Estimates, from a fitted model

For each compound: ML-estimated band gap [eV]; ML-estimated thermal conductivity λ [W/mK]; ML-estimated formation enthalpy [eV/atom]; ML-estimated melting point [K]
In2YbP2, 0.59, 3.77, -0.75, 1400
Cs2Sr3P4O14, 6.6, 1.24, -2.96, 1400
Be0.95Mg0.05SO4 (I-4, #82), 8.5, 7.1, -2.09, 950
Pb0.9Sr0.1Se, 0.43, 1.03, -0.64, 1300
Ga0.66In0.34P0.76Sb0.24, 1.5, 6.1, -0.37, 1200
SiTe, 1.0, 3.89, -0.15, 1000
Cu3ErCs2S4, 2.2, 0.78, -1.22, 1400
Pb3Cu3Sc4S10, 1.4, 1.15, -1.31, 1300
As3Ge7K3Se20, 2.0, 0.69, -0.46, 790
K3La0.98Ce0.02P2O8, 7.6, 1.78, -2.95, 1500
In4Ag2O7, 2.3, 6.1, -1.45, 1600
Ba2.75Sr0.25SiI2, 0.9, 0.51, -1.36, 1300
Sn0.98La0.02Cl2, 3.8, 0.78, -1.15, 540
Bi5FO7, 2.9, 0.97, -1.36, 1200
Na12MgGa2Si3Se16, 2.8, 0.67, -1.11, 1000
AlCd2CuSe4, 1.8, 1.93, -0.73, 1400
Y5NaBaO9, 5.4, 1.63, -3.59, 2200
InCa2Hf4LiN8, 2.4, 4.06, -1.51, 2200
Ca2H2RuBr5, 2.8, 1.08, -1.43, 750
Sn0.2Ge0.8Te2, 0.33, 1.00, -0.15, 760
NaCu0.9Ni0.1O, 2.0, 2.45, -1.16, 1100
NaCs2I3 (P-3m1, #164), 5.5, 0.57, -1.69, 800
Cs0.1VAg1.9I3O11, 2.4, 0.71, -0.72, 720
P0.95Sb0.05 (Cmce), 0.26, 13.9, -0.02, 870